Estimated by a model fitted to DFT

tetragonal Zr2Si (001) grown on tetragonal BaS3 (001) by estimated r²SCAN+rVV10 (remark: this method failed a lab check: work of separation) -> work of separation 4 J/m²
tetragonal CuInS2 (110) grown on tetragonal ZnSnP2 (110) by estimated r²SCAN+rVV10 -> work of separation 1.6 J/m²
cubic V3Si (100) grown on hexagonal Mg (0001) by estimated r²SCAN+rVV10 -> work of separation 2.2 J/m²
tetragonal PdHg (110) grown on tetragonal NbPd3 (112) by estimated r²SCAN+rVV10 -> work of separation 2.9 J/m²
C49 ZrSi2 (021) grown on hcp Os (10-11) by estimated r²SCAN+rVV10 -> work of separation 5 J/m²
rhombohedral Ti5Al2C3 (0001) grown on pyrite-type PdSb2 (111) by estimated r²SCAN+rVV10 -> work of separation 3.3 J/m²
hexagonal Ta2GaC (0001) grown on cubic SrSe (100) by estimated r²SCAN+rVV10 (remark: this method failed a lab check: work of separation) -> work of separation 1.2 J/m²
hexagonal NbB2 (10-11) grown on orthorhombic Pd3S (001) by estimated r²SCAN+rVV10 -> work of separation 3 J/m²
tetragonal BAsO4 (100) grown on cubic KCl (100) by estimated r²SCAN+rVV10 -> work of separation 0.2 J/m²
tetragonal CuGaTe2 (110) grown on cubic KCl (100) by estimated r²SCAN+rVV10 -> work of separation 0.2 J/m²
film of Mg (0001) on C49-structured HfSi2 (111) by estimated r²SCAN+rVV10 (remark: this method has passed no lab check, and failed one on pairs that react) -> work of separation 1.8 J/m²
hexagonal VP (10-10) grown on α-V3S (110) by estimated r²SCAN+rVV10 -> work of separation 3 J/m²
Al3Sc(111) on Bi2O3(010) (bismite structure) by estimated r²SCAN+rVV10 (remark: this method failed a lab check: a work of adhesion's change between two substrates) -> work of separation 1.2 J/m²
orthorhombic LaRh (010) grown on rhombohedral Al2O3 (0001) by estimated r²SCAN+rVV10 (remark: this method failed a lab check: work of separation) -> work of separation 2.3 J/m²
fcc Pb (110) grown on TaN (11-20) (P-6m2) by estimated r²SCAN+rVV10 -> work of separation 2.1 J/m²
PbFCl-type CaHBr (001) grown on tetragonal Cu2S (101) by estimated r²SCAN+rVV10 -> work of separation 0.3 J/m²
η′-Cu6Sn5 (001) grown on trigonal Ta2C (01-11) by estimated r²SCAN+rVV10 -> work of separation 2.7 J/m²
film of K (110) on SiO2 (110) (rutile type) by estimated r²SCAN+rVV10 (remark: this method failed a lab check: a work of adhesion's change between two substrates) -> work of separation 0.9 J/m²
orthorhombic GdAlO3 (001) grown on tetragonal ZrO2 (100) by estimated r²SCAN+rVV10 -> work of separation 2.3 J/m²
orthorhombic YF3 (101) grown on trigonal Nd2O2S (0001) by estimated r²SCAN+rVV10 -> work of separation 1.1 J/m²
I4/mcm Mo5Ge3(100) on Fm-3m Pd(100) by estimated r²SCAN+rVV10 -> work of separation 3.6 J/m²
tetragonal CuAlS2 (101) grown on cubic SiGe (110) by estimated r²SCAN+rVV10 -> work of separation 1.2 J/m²
P63mc MgTe(10-10) on Fm-3m Na2Te(111) by estimated r²SCAN+rVV10 -> work of separation 0.4 J/m²
tetragonal Sn (101) grown on orthorhombic InI (001) by estimated r²SCAN+rVV10 (remark: this method failed a lab check: work of separation) -> work of separation 0.4 J/m²